# A fitted model's guesses for known or invented materials

According to ML-r2SCAN+rVV10 with HSE06 band edges, R-3m CaCN2 (01-12) on top of P42/mnm SnO2 (100) has an E_v(film) - E_v(substrate) of 2.1 eV.